Estimates, from a fitted model

# ML-estimated bulk modulus B [gigapascals]; ML-estimated volume per atom [Å³]; ML-estimated Debye temperature [K]
HgMgBaSb2S6: 34.1, 25, 209
CeMn0.72Ga0.28O3: 166, 12.2, 428
SnHfO3: 32.3, 16.6, 274
ErRb6Sb4Br21: 13.1, 37, 130
ReNa2O4: 40.0, 13.3, 319
Rb2CeP2O8: 47.3, 16.5, 325
MgSrBaSb2 [Cmc2_1]: 32.8, 35, 211
Sn2Ni3Cr4: 141, 14.0, 332
Pd6Gd: 155, 16.5, 269
RbTe2S2NO4F6: 16.8, 17.1, 182
Nb2Er2O7 [P-1]: 168, 12.4, 436
Ir0.94Rh0.06: 346, 14.1, 412
Fe4EuKP4: 65, 17.0, 358
H5O7: 11.3, 9.5, 304
FeSeCl: 27.8, 21, 216
Er2Ge4CN6: 120, 13.6, 440
Sn2Ta4Ca4Rb2O17: 98, 14.3, 385
BaFe2S4: 32.6, 23, 235
Ca5.36Mg0.987Fe0.01Mn0.002C2O1.641: 76, 18.6, 487
Cr2PbC: 129, 13.7, 292
Y2Zr2O7: 167, 13.1, 582
CrTe0.96Sb0.04: 53, 22, 207
Rb4Mg3Zn4P6: 37.1, 24, 306
AlK3Sb6H24: 10.7, 16.8, 187
Ba2Mg7F18: 70, 12.5, 449
CuN: 89, 11.4, 313
GaCu2Mn [Fm-3m]: 108, 13.2, 298
Al2Si0.935O4.98F1.02H0.408: 160, 9.4, 813
Cu2PbO4: 129, 11.5, 305
V4NdHgO12: 85, 14.1, 327
CrTiAs: 143, 14.5, 434
Ga0.57Ge0.43N0.67: 138, 13.7, 506